README: all listed values are machine-learned estimates of what the stated method would give and should not be cited as calculations or measurements. Some random noise has been added.

[ML-r2SCAN] The relaxed film-substrate work of separation for an overlayer of Au(111) on FeSi-type RhSi(001) with 2.7e14 atoms/cm² of Ti at the buried interface (remark: not checked against measurements) is 1.8 J/m2.
If you need the defect-defect binding energy for the nearest-neighbour pair of a vacancy left by a missing O atom and interstitial Pt in crystalline InGaZnO4, with Ga and Zn ordered in rows (remark: all defects neutral), ML-HSE06 gives 2.45 eV.
For the nearest-neighbour configuration of Al on the Hf sublattice and P substituting for Hf in monoclinic HfO2, the complex binding energy (sum of the two neutral formation energies minus that of the neutral pair) expected from ML-HSE06 is about 6.0 eV.
Result for the Ir(111)/wolframite-type MgWO4(010) boundary decorated with 2.2e14 C atoms per square centimetre (remark: this method failed a lab check: a work of adhesion's change between two substrates), ML-r2SCAN+rVV10 level, relaxed work of separation (impurity left on the energetically preferred surface): 0.50 J/m².
ML-HSE06 predicts the neutral binding energy (referenced to the two isolated neutral defects, positive if pairing is favoured) for an extra O atom between lattice sites and an interstitial O atom side by side in SiGe, ordered as zinc blende (the real alloy is random) to be 0.66 eV.
The ML-HSE06 functional places the pair binding energy for Pt at an interstitial site immediately neighbouring one Li atom in an interstitial position in MgO (Fm-3m) (remark: all defects neutral) at 2.29 eV.
The ML-HSE06 data give the complex binding energy (sum of the two neutral formation energies minus that of the neutral pair) for an extra Cu atom between lattice sites immediately neighbouring an interstitial Cr atom in ZnS as 0.7 eV.
For the incremental binding energy (separate cluster and interstitial minus the combined complex, all neutral) for an extra S atom between lattice sites added to a vacancy decorated with four In on adjacent substitutional sites in Ge, the ML-HSE06 value is 3.80 eV.
